Surrogate-model predictions

| crystal | symmetry | case | theory | result |
|---|---|---|---|---|
| Cu2O | Pn-3m | Mg on Cu's site next to interstitial Co | ML-estimated HSE | binding energy E$_{b}$ (neutral pair from neutral constituents, energy released on pairing) 0.87 eV |
| cassiterite (tin dioxide) | - | interstitial H complexed with substitutional W on the Sn site | ML-estimated HSE | binding energy E$_{b}$ (neutral pair from neutral constituents, energy released on pairing) 0.19 eV |
| zinc-blende GaP | F-43m | B on Ga's site next to N on P's site | ML-estimated HSE | binding energy E$_{b}$ (neutral pair from neutral constituents, energy released on pairing) -0.33 eV |
| germanium-I | - | interstitial K complexed with Re on a lattice site | ML-HSE | binding energy E$_{b}$ (Re$_{Ge}^{+}$ + K$_{i}^{+}$ ⇌ (Re$_{Ge}$-K$_{i}$)$^{2+}$, energy released on pairing) 0.03 eV |
| rutile germanium dioxide | P4$_{2}$/mnm | interstitial Fe complexed with substitutional Al on the Ge site | ML-estimated HSE | binding energy E$_{b}$ (E$_{F}$ = E$_{v}$ + E$_{g}$/2, energy released on pairing) 1.18 eV |
| beta-Ga2O3 | C2/m | F on O's site next to Zr on Ga's site | ML-estimated HSE | binding energy E$_{b}$ (F$_{O}^{+}$ + Zr$_{Ga}^{+}$ ⇌ (F$_{O}$-Zr$_{Ga}$)$^{2+}$, energy released on pairing) -0.62 eV |
| cubic boron nitride (BN) | F$\bar{4}$3m | substitutional Si on the B site complexed with substitutional Cl on the N site | ML-estimated HSE | binding energy E$_{b}$ (Cl$_{N}^{0}$ + Si$_{B}^{+}$ ⇌ (Cl$_{N}$-Si$_{B}$)$^{+}$, energy released on pairing) 1.58 eV |
| baddeleyite-type hafnium oxide | - | interstitial Be complexed with substitutional In on the Hf site | ML-HSE | binding energy E$_{b}$ (In$_{Hf}^{-}$ + Be$_{i}^{-}$ ⇌ (In$_{Hf}$-Be$_{i}$)$^{2-}$, energy released on pairing) 0.19 eV |
| sphalerite zinc telluride | - | substitutional N on the Te site complexed with substitutional Ge on the Zn site | ML-predicted HSE | binding energy E$_{b}$ (E$_{F}$ = E$_{v}$ + E$_{g}$/2, energy released on pairing) 0.39 eV |
| low quartz (silica) | - | substitutional P on the Si site complexed with substitutional Ge on the Si site | ML-predicted HSE | binding energy E$_{b}$ (Ge$_{Si}^{0}$ + P$_{Si}^{-}$ ⇌ (Ge$_{Si}$-P$_{Si}$)$^{-}$, energy released on pairing) 1.11 eV |
| wurtzite aluminum nitride | P6$_{3}$mc | interstitial H complexed with substitutional Cl on the N site | surrogate HSE | binding energy E$_{b}$ (Cl$_{N}^{2+}$ + H$_{i}^{-}$ ⇌ (Cl$_{N}$-H$_{i}$)$^{+}$, energy released on pairing) 1.74 eV |
| rhombohedral LaAlO3 | R-3c | S on O's site next to Zr on La's site | ML-predicted HSE | binding energy E$_{b}$ (S$_{O}^{0}$ + Zr$_{La}^{+}$ ⇌ (S$_{O}$-Zr$_{La}$)$^{+}$, energy released on pairing) 0.46 eV |
| hexagonal lanthanum oxide | P$\bar{3}$m1 | substitutional Mg on the La site complexed with substitutional Hf on the La site | ML-HSE | binding energy E$_{b}$ (Hf$_{La}^{+}$ + Mg$_{La}^{0}$ ⇌ (Hf$_{La}$-Mg$_{La}$)$^{+}$, energy released on pairing) 0.29 eV |
| wurtzite zinc oxide | P6$_{3}$mc | substitutional Cu on the Zn site complexed with substitutional As on the Zn site | ML-estimated HSE | binding energy E$_{b}$ (neutral pair from neutral constituents, energy released on pairing) 0.59 eV |
| molybdenite (molybdenum disulfide) | P6$_{3}$/mmc | substitutional O on the S site complexed with substitutional La on the Mo site | estimated HSE | binding energy E$_{b}$ (La$_{Mo}^{+}$ + O$_{S}^{0}$ ⇌ (La$_{Mo}$-O$_{S}$)$^{+}$, energy released on pairing) 0.94 eV |
| diamond cubic Si | Fd-3m | S on Si's site next to interstitial F | ML-estimated HSE | binding energy E$_{b}$ (n-type limit, E$_{F}$ = E$_{c}$, energy released on pairing) 1.18 eV |
| zinc-blende SiGe | - | vacant Si site complexed with substitutional Sn on the Ge site, ordered alloy | ML-predicted HSE | binding energy E$_{b}$ (n-type limit, E$_{F}$ = E$_{c}$, energy released on pairing) 0.7 eV |
| orthorhombic disilicon dinitride oxide (Si$_{2}$N$_{2}$O) | Cmc2$_{1}$ | substitutional Te on the N site complexed with substitutional La on the Si site | surrogate HSE | binding energy E$_{b}$ (La$_{Si}^{-}$ + Te$_{N}^{+}$ ⇌ (La$_{Si}$-Te$_{N}$)$^{0}$, energy released on pairing) 1.49 eV |
| bixbyite In2O3 | Ia-3 | Ba on In's site next to Ca on In's site | surrogate HSE | binding energy E$_{b}$ (Ba$_{In}^{-}$ + Ca$_{In}^{-}$ ⇌ (Ba$_{In}$-Ca$_{In}$)$^{2-}$, energy released on pairing) -0.35 eV |
| hexagonal gallium nitride | - | substitutional S on the N site complexed with substitutional Cl on the N site | ML-estimated HSE | binding energy E$_{b}$ (Cl$_{N}^{2+}$ + S$_{N}^{+}$ ⇌ (Cl$_{N}$-S$_{N}$)$^{3+}$, energy released on pairing) -0.86 eV |
| 2H-tungsten disulfide | - | interstitial Mn complexed with substitutional Sn on the W site | ML-predicted HSE | binding energy E$_{b}$ (Sn$_{W}^{2-}$ + Mn$_{i}^{2+}$ ⇌ (Sn$_{W}$-Mn$_{i}$)$^{0}$, energy released on pairing) 2.09 eV |
| rutile (titanium dioxide) | - | interstitial Cu complexed with substitutional Si on the Ti site | estimated HSE | binding energy E$_{b}$ (E$_{F}$ = E$_{v}$ + E$_{g}$/2, energy released on pairing) 0.38 eV |
| diamond (carbon) | - | C self-interstitial complexed with Au on a lattice site | ML-HSE | binding energy E$_{b}$ (neutral pair from neutral constituents, energy released on pairing) 4.71 eV |
| B1 magnesium oxide | - | interstitial vanadium complexed with substitutional C on the Mg site | estimated HSE | binding energy E$_{b}$ (C$_{Mg}^{3-}$ + vanadium$_{i}^{0}$ ⇌ (C$_{Mg}$-vanadium$_{i}$)$^{3-}$, energy released on pairing) 4.63 eV |